{"compound": "CaCu2Ga2", "space_group": "P2/c", "method": "ML-r²SCAN", "interband ε2 (5 eV)": 6.2}
{"compound": "Lu2FeAl3", "space_group": "R-3m", "method": "ML-r²SCAN", "interband ε2 (5 eV)": 8.1}
{"compound": "La2In6AgGe5Au16", "space_group": "P3m1", "method": "ML-r²SCAN", "interband ε2 (5 eV)": 5.3}
{"compound": "SrCaYMg", "space_group": "Amm2", "method": "ML-r²SCAN", "interband ε2 (5 eV)": 2.8}
{"compound": "In2PoSe", "space_group": "I41/amd", "method": "ML-r2SCAN+rVV10", "interband ε2 (5 eV)": 6.0}
{"compound": "NaPt4Cd8", "space_group": "I4/mmm", "method": "ML-r²SCAN", "interband ε2 (5 eV)": 4.8}
{"compound": "Ni2CoGa5", "space_group": "Immm", "method": "ML-r²SCAN", "interband ε2 (5 eV)": 13}
{"compound": "TaNi2Rh", "space_group": "I4/mmm", "method": "ML-r²SCAN", "interband ε2 (5 eV)": 10}
{"compound": "Ca3Y9InGa3Au16", "space_group": "R3", "method": "ML-r²SCAN", "interband ε2 (5 eV)": 6.6}
{"compound": "CaCu2ZnSc", "space_group": "Imm2", "method": "ML-r²SCAN", "interband ε2 (5 eV)": 5.1}
{"compound": "LaMg10Ga3Ir6", "space_group": "Imm2", "method": "ML-r²SCAN", "interband ε2 (5 eV)": 6.9}
{"compound": "Y2MgRh4Sn3", "space_group": "P-4m2", "method": "ML-r²SCAN", "interband ε2 (5 eV)": 6.1}